Machine-learning estimates, not calculations

## c-BN, (Ga(B) + Si(B)) complex
ML-estimated HSE06 hybrid DFT results
binding energy (positive if they attract) (Ga_B(0) + Si_B(0) → Ga_B–Si_B(0)): 0.69 eV

## bixbyite In₂O₃, Se interstitial migration, charge state +4
ML-predicted r2SCAN meta-GGA results
migration barrier: 1.71 eV

## 2H-MoS₂ (P6₃/mmc), (Be(Mo) + K(Mo)) complex
estimated HSE06 hybrid DFT results
remark: shallow levels aren't counted
transition level above valence band (-2/-3): 1.22 eV

## 4H-SiC (P63mc), S on Si's site next to vanadium (V, which isn't a vacancy) on Si's site
estimated HSE06 hybrid DFT results
binding energy (positive if they attract) (S_Si(+2) + vanadium_Si(+1) → S_Si–vanadium_Si(+3)): -0.75 eV

## HfZrO4 (Pc), Sc on Hf's site next to interstitial O, an ordered alloy
estimated HSE06 hybrid DFT results
binding energy (positive if they attract) (Sc_Hf(-1) + O_i(+2) → Sc_Hf–O_i(+1)): 0.82 eV

## beta-Si₃N₄, (P(Si) + Feᵢ) complex
ML-estimated HSE06 hybrid DFT results
remark: shallow levels aren't counted
transition level above valence band (-2/-3): 5.14 eV

## theta-Al₂O₃ (C2/m), (C(O) + Sb(Al)) complex
estimated HSE06 hybrid DFT results
remark: shallow levels aren't counted
transition level above valence band (+2/+1): 1.96 eV

## ZnO, (F(O) + O(Zn)) complex
estimated HSE06 hybrid DFT results
remark: shallow levels aren't counted
transition level above valence band (0/-1): 1.8 eV

## GaN, (Mn(Ga) + Niᵢ) complex
ML-predicted HSE06 hybrid DFT results
binding energy (positive if they attract) (between neutral defects): 1.57 eV

## CaF2 (Fm-3m), Zr on Ca's site next to interstitial N
ML-HSE06 hybrid DFT results
binding energy (positive if they attract) (Zr_Ca(+2) + N_i(+1) → Zr_Ca–N_i(+3)): -0.54 eV

## beta-Ga₂O₃ (C2/m), (I(O) + P(O)) complex
ML-estimated HSE06 hybrid DFT results
remark: shallow levels aren't counted
transition level above valence band (+2/0): 2.4 eV

## ferroelectric orthorhombic HfO₂, (W(Hf) + Y(Hf)) complex
ML-predicted HSE06 hybrid DFT results
binding energy (positive if they attract) (Fermi level at mid-gap): 0.44 eV

## AlN, N-vacancy-assisted migration of N-site S, charge state 0
surrogate r2SCAN meta-GGA results
migration barrier: 5.17 eV

## alpha-quartz SiO2 (P3221), Re on Si's site next to Te on O's site
ML-predicted HSE06 hybrid DFT results
binding energy (positive if they attract) (Fermi level at mid-gap): 1.36 eV

## InGaZnO₄ (P2/m), (Li(Zn) + Y(In)) complex, long-range-ordered alloy
estimated HSE06 hybrid DFT results
binding energy (positive if they attract) (Li_Zn(+1) + Y_In(0) → Li_Zn–Y_In(+1)): 0.12 eV

## diamond-cubic Ge (Fd-3m), Mg on Ge's site next to interstitial Na
ML-predicted HSE06 hybrid DFT results
binding energy (positive if they attract) (Fermi level at the valence band's top): 0.72 eV

## zinc-blende CdTe (F-43m), Sr on Cd's site next to interstitial Cl
ML-predicted HSE06 hybrid DFT results
binding energy (positive if they attract) (between neutral defects): 0.27 eV

## rhombohedral LiTaO₃, O-vacancy-assisted migration of O-site S, charge state +2
ML-predicted r2SCAN meta-GGA results
migration barrier: 2.05 eV

## quartz-type GeO₂, (C(O) + N(O)) complex
ML-estimated HSE06 hybrid DFT results
binding energy (positive if they attract) (between neutral defects): 2.08 eV

## Si, (Nᵢ + Siᵢ) complex
surrogate HSE06 hybrid DFT results
remark: shallow levels aren't counted
transition level above valence band (+1/-1): 1.09 eV